Neural-network predictions for materials that may not exist.

BaCa<sub>2</sub>V<sub>2</sub>O<sub>8</sub> (R-3m) by ML-r2SCAN+U => estimated smallest direct band-gap energy E<sub>g</sub>,dir 4.12 eV
Na<sub>10</sub>VRuO<sub>12</sub> (P1) by ML-r2SCAN shifted to the HSE06 gap => index of refraction at 589 nm 2.20
La<sub>2</sub>Ir<sub>5</sub>Zr<sub>5</sub> (Pmmm) by ML-r²SCAN => Θ<sub>D</sub> 242 K
Dy<sub>2</sub>O<sub>3</sub> (110) [Ia-3]/MgTi<sub>2</sub>O<sub>5</sub> (001) [Cmcm] by ML-r2SCAN+rVV10 with HSE06 band edges (remark: 4f levels left out) => conduction band step from MgTi<sub>2</sub>O<sub>5</sub> to Dy<sub>2</sub>O<sub>3</sub> 1.35 eV
Sr<sub>2</sub>Rb<sub>2</sub>NiO<sub>2</sub>Se<sub>2</sub> (I4/mmm) by ML-r²SCAN => magnetic transition temperature from mean-field theory (MFT) 166 K
NiInCrF6 (P-31c) by ML-HSE06 => α<sub>e</sub> 11.8 Å³ per formula unit
CaF<sub>2</sub> (110)/Bi (0001) interface by ML-r2SCAN+rVV10 => interfacial spacing d 3.17 Å
Ca2NbVFeO7 (Cmcm) by ML-r2SCAN+U => B/G ratio 2.07
tetragonal NiRhIn₄ (P4/mmm, #123) by ML-r²SCAN => absorptive part of the interband relative permittivity at 1 eV 17.1
Ti<sub>3</sub>Au<sub>4</sub>Al<sub>2</sub> (C2/m) by ML-r²SCAN (remark: probably metallic, and in good metals electrons carry most of the heat) => minimum lattice thermal conductivity κ<sub>min</sub> 0.763 W/m-K
YHf4N4 (I4/m) by ML-r²SCAN => 13 component of the elastic stiffness tensor in Voigt notation 128 GPa
MgLu<sub>2</sub>NiO<sub>5</sub> (Immm) by ML-r2SCAN+U => density-of-states mass of conduction electrons 1.08 m_0
Ba4AuGa (C2/c) by ML-r²SCAN => minimum plasma frequency 1.37 eV
ScRhSi (Pnma) by ML-r²SCAN => magnetic moment 0.000 μB per atom
ordered BaSe<sub>0.5</sub>Te<sub>0.5</sub> (I4<sub>1</sub>/amd) by ML-r2SCAN+rVV10 => density-of-states mass of conduction electrons 0.90 m_0
AlAs (F-43m), Ta on the Al site (TaAl) by ML-HSE06 (remark: further charges may be stable) => charge-state transition level (0/-1) under the CBM 0.01 eV
Cu<sub>2</sub>ZnSiTeS<sub>3</sub> (Cm), Ni on the Zn site (NiZn) by ML-DD-RSH-CAM (remark: further charges may be stable) => charge-state transition level (0/-1) under the CBM 0.91 eV
YNiAs (P63mc) by ML-r²SCAN => DOS(E<sub>F</sub>) (with SOC) 0.310 per eV per atom
Hf<sub>2</sub>Pt<sub>2</sub>GaAs (I-42d) by ML-r²SCAN => estimated smallest direct band-gap energy E<sub>g</sub>,dir 1.03 eV
Ba<sub>4</sub>SrAu<sub>3</sub> (Cc) by ML-r²SCAN => minimum Drude plasma frequency over polarization directions 1.55 eV
Hf<sub>6</sub>Mn<sub>5</sub>Si (Pmmn) by ML-r²SCAN => 13 component of the elastic stiffness tensor in Voigt notation 58 GPa
Al<sub>2</sub>Sn<sub>2</sub>Rh<sub>4</sub>Au<sub>3</sub> (Immm) by ML-r²SCAN => estimated band gap in the presence of spin-orbit coupling 0.00 eV
SnAs2O4 (P21/c) by ML-r2SCAN+rVV10 => cohesive energy (E<sub>coh</sub>) 4.34 eV per atom
CoIr<sub>2</sub>Pt (C2/m) by ML-r²SCAN => T<sub>lum</sub> (film thickness 10 nm) 12.4 %